Within ML-G₀W₀@HSE06 with spin-orbit coupling, Sn15Ti16SiO48 in R3 is found to have an estimated band gap of 2.76 eV. trigonal InVF₆ in P-31c was studied in ML-DFT-HSE06, where its estimated band gap equals 3.62 eV. tetragonal MgSe₂Te in P-42₁m was studied in ML-GW (G₀W₀@HSE06), where its estimated band gap equals 1.80 eV. monoclinic V₄RuSeS₂ in P2/m was studied in ML-DFT-HSE06, where its estimated band gap equals 0.00 eV.